Machine-learning estimates, not calculations

ML-predicted HSE06 predicts that the (W_Hf + Cu_Hf) complex in monoclinic HfO2 (remark: shallow levels aren't counted) has a transition level above valence band (-1/-2) of 3.54 eV. ML-r²SCAN predicts that interstitial Co (Co_i) diffusion in corundum Al2O3 (#167) (q=0) has a migration barrier of 1.75 eV. estimated HSE06 gives the (K_i + Si_O) complex in monoclinic Ga2O3 a binding energy (positive if they attract) (Fermi level at mid-gap) of -0.64 eV. ML-estimated HSE06 predicts that the (Lu_Ga + Ca_Ga) complex in wurtzite GaN has a binding energy (positive if they attract) (Ca_Ga(-1) + Lu_Ga(0) → Ca_Ga–Lu_Ga(-1)) of -0.05 eV. surrogate HSE06 gives the (Mg_Si + Li_Si) complex in low quartz (SiO2) a binding energy (positive if they attract) (Fermi level at the conduction band's bottom) of -3.21 eV. estimated HSE06 gives Fe on Al's site next to Hf on Al's site in wurtzite AlN (P63mc) a binding energy (positive if they attract) (Fe_Al(-1) + Hf_Al(-1) → Fe_Al–Hf_Al(-2)) of 0.57 eV. surrogate HSE06 predicts that As on C's site next to Ga on Si's site in 4H-SiC (P63mc) has a binding energy (positive if they attract) (between neutral defects) of 3.48 eV. ML-r²SCAN gives interstitial F (F_i) diffusion in zincblende ZnS (#216) (q=+1) a migration barrier of 1.38 eV. ML-HSE06 predicts that migration of the Ti_Si–V_Si pair in diamond-cubic Si (#227) (q=-2) has a migration barrier of 1.94 eV. ML-r²SCAN gives migration of the Sr_Ti–V_Ti pair in C54 TiSi2 (#70) a migration barrier of 3.72 eV. ML-predicted HSE06 predicts that interstitial Te (Te_i) diffusion in cuprite Cu2O (#224) (q=+2) has a migration barrier of 0.66 eV. ML-estimated r²SCAN predicts that migration of the Br_O–V_O pair in rocksalt MgO (#225) (q=+1) has a migration barrier of 4.63 eV.